Neural-network predictions for possibly hypothetical materials (not calculations)

LaSe deposited on CdS (101̄0); ML-r²SCAN; interfacial energy -0.87 J/m2
interface of AlₓGa₁₋ₓN (x = 0.1875) with In₀.₁₂₅Al₀.₃₁₂₅Ga₀.₅₆₂₅N, pseudomorphic on GaN(0001); ML-HSE06 with spin–orbit coupling (remark: this method failed a lab check); valence band offset ΔEv (positive if lower in In₀.₁₂₅Al₀.₃₁₂₅Ga₀.₅₆₂₅N) -0.09 eV
ScPdSb (space group #216), substitutional Se on the Sb site, in the growth environment that most promotes this defect; ML-r2SCAN with HSE06 band edges (remark: further charges may be stable); E_form (EF at midgap) 1.59 eV
NiP2O6 (space group P42/mnm), Ni and P on each other's sites, charge: 0; ML-r2SCAN+U; formation energy of a close antisite pair 2.74 eV
amorphous B36Al33Si31 oxynitride with 38% N; ML-r2SCAN with HSE06's shift (remark: a learned potential made the glass; this method failed a lab check); estimated optical band gap Eg from the Tauc plot 5.28 eV
MgY₂GeN₄ (space group #7); ML-r2SCANh; estimated Eg 3.50 eV
interface of Al₀.₃₁₂₅Ga₀.₆₈₇₅As₀.₂₅Sb₀.₇₅ with In₀.₅₆₂₅Al₀.₁₂₅Ga₀.₃₁₂₅As₀.₂₅Sb₀.₇₅, pseudomorphic on InP(001); ML-HSE06 with spin–orbit coupling (remark: this method failed a lab check); conduction band offset ΔEc (positive if lower in Al₀.₃₁₂₅Ga₀.₆₈₇₅As₀.₂₅Sb₀.₇₅) -0.39 eV
Li₂SrPH (101) (space group #63); ML-r²SCAN; specific surface energy 0.65 J/m2
BaBeAsH (space group #129); ML-r²SCAN; hole eff. mass 0.53 mₑ
interface of SrₓPb₁₋ₓHfO₃ (x = 0.5) with KNbO₃, pseudomorphic on KNbO₃(001); an ML model of a dielectric-dependent hybrid with spin–orbit coupling (remark: this method failed a lab check); valence band offset ΔEv (positive if lower in KNbO₃) 0.78 eV
BeSe (110)/Cu₂MgSiS₄ (010) heterointerface; ML-r2SCAN+rVV10 with HSE06 band edges; valence band offset ΔEv (positive if lower in Cu₂MgSiS₄) -0.25 eV
Zr6Al5Pd6Au9 (space group C2/m); ML-r²SCAN; modulus of rigidity 51 GPa
Ni3ZnO4 (space group Pmn21), at 300 K; ML-r²SCAN; phonon thermal conductivity of the isotopically pure crystal 31.6 W/(m·K)
KNaZnP₂O₇ (space group #14); ML-r²SCAN; CBM effective mass 0.55 mₑ
cubic CdS (110)/CsBr (110) heterointerface; ML-r2SCAN+rVV10 with HSE06 band edges; valence band offset ΔEv (positive if lower in CsBr) 1.03 eV
amorphous Si–Ti–Sr–O–N (28.2 at.% Si, 6.9 at.% Ti, 1.1 at.% Sr, 49.2 at.% O and 14.7 at.% N); ML-r²SCAN (remark: a learned potential made the glass); estimated electronic band gap taking tail states into account 2.14 eV
AgGaSe₂ (101)/Pb₂ZrTiO₆ (110) [perovskite (100)] heterointerface; ML-r2SCAN+rVV10 with HSE06 band edges; valence band offset ΔEv (positive if lower in Pb₂ZrTiO₆) 1.40 eV
Co₂Nb₄Al₃ (space group #12); ML-r²SCAN; estimated Eg 0.00 eV
KAlSe₂ (space group #140), antisite Se on the K sublattice; ML-HSE (remark: further charges may be stable); (+/0) CTL above the VBM 1.13 eV
AgLi₄TaO₅ (space group #2), O-site vacancy; ML-HSE (remark: further charges may be stable); (0/−) CTL above the VBM 3.34 eV
Li₆LaAs₃ (space group #186), antisite As on the La sublattice; ML-DD-RSH-CAM (remark: further charges may be stable); (+/0) CTL above the VBM 0.36 eV
Li₂Ti₇InO₂ (010) (space group #18); ML-r²SCAN; electron work function 3.30 eV
MgY on Si(110); ML-r2SCAN with HSE06 band edges (remark: this method failed a lab check); electron Schottky barrier 0.36 eV
CuMgBeAlS₄ (space group #14); ML-HSE; estimated Eg 3.75 eV
Ni2In3 on c-BN(001); ML-r2SCAN with HSE06 band edges (remark: this method failed a lab check); electron Schottky barrier 3.18 eV
Sr3MoO6 (space group R-3), (10-14) surface, from the bulk band edges; ML-HSE; valence band maximum below the vacuum level 5.79 eV
Pm-3m Sc3InN(100) on Fd-3m ZnCr2O4(100); ML-r2SCAN+rVV10 with HSE06 band edges (remark: this method failed a lab check); electron Schottky barrier 1.90 eV
CaNiO2 (space group P4/mmm), (001) surface; ML-r2SCAN+U; valence band maximum below the vacuum level 3.61 eV
NaNbCl₆ in bilayer form; ML-r2SCAN+rVV10 (remark: this method failed a lab check); ideal work of separation 0.219 J/m2
NbTe₄ (100) contact on GaO₂H (100); ML-r2SCAN+rVV10 with HSE06 band edges (remark: this method failed a lab check); electron Schottky barrier 2.00 eV
LiNd₃Ge₂O₈F₂ (space group #15); ML-r²SCAN; r2SCAN-BTE orientationally averaged lattice thermal conductivity at room temperature in the isotopically pure limit 2.09 W/(m·K)
Ni₆Fe₁₀O₂₁ (space group #147); ML-r2SCAN+U and HSE06; optical permittivity ε_opt 5.47